Learned estimates of DFT results for known or invented materials (not first-principles results).

With ML-r2SCAN meta-GGA, we obtain for Ta in Au at 750 K a grain-boundary segregation free energy ΔG<sub>seg</sub> of -0.2 eV. With ML-r2SCAN meta-GGA, we obtain for copper containing dissolved rhodium at 500 kelvin a grain-boundary segregation free energy ΔG<sub>seg</sub> of -0.1 eV. Calculations on tantalum containing dissolved mercury at 500 kelvin with ML-r2SCAN meta-GGA yield a grain-boundary segregation free energy ΔG<sub>seg</sub> of -0.5 eV. With ML-r2SCAN meta-GGA, we obtain for Zn in Ag at 600 K a grain-boundary segregation free energy ΔG<sub>seg</sub> of -0.1 eV. Calculations on nickel containing dissolved potassium at 550 kelvin with ML-r2SCAN meta-GGA yield a grain-boundary segregation free energy ΔG<sub>seg</sub> of -2.0 eV. Calculations on platinum containing dissolved sulfur at 450 kelvin with ML-r2SCAN meta-GGA yield a grain-boundary segregation free energy ΔG<sub>seg</sub> of -1.3 eV. With ML-r2SCAN meta-GGA, we obtain for Tl in Mo at 650 K a grain-boundary segregation free energy ΔG<sub>seg</sub> of -1.4 eV. With ML-r2SCAN meta-GGA, we obtain for iridium containing dissolved arsenic at 550 kelvin a grain-boundary segregation free energy ΔG<sub>seg</sub> of -1.1 eV.